Estimates, from a fitted model

For each compound: ML-estimated modulus of elasticity [GPa]; ML-estimated bulk modulus [GPa]
Ba0.44Sr0.56Au6: 67 100
Zr3Si0.41Ge0.59C2: 280 170
B2 Ga1 Mn2 (space group Cmmm): 230 130
Ta0.09Fe0.91: 220 170
Ti0.65Ta0.11V0.168Mo0.072C: 470 260
Ta7.35Ti0.65O0.02: 180 190
Ce2 Eu2 O3: 100 73
C9 Mn8 N1 Ti2: 310 210
As0.9BaFe2P1.1: 120 76
BaSb: 43 31
Mg1 O2: 230 150
As1 Co1 O4 P1: 80 66
Rh0.15Al0.85Fe2B2: 280 180
Ti7Nb3C7Y3: 220 150
Nb0.87BFe: 420 270
Al6 Gd1: 100 74
Ti0.6Zr0.4B2: 551 240
Mo1 N3 Sc1 (space group P2_1/m): 150 120
CrNi0.5SnAu1.5: 72 120
SbNbCr2O8 (space group P42/mnm): 280 190
V2Te: 110 78
Al0.05Cu2Ge0.95Se3: 58 52
CeSi4.696Cu1.174: 160 100
Co1 Hf1 Yb1: 76 75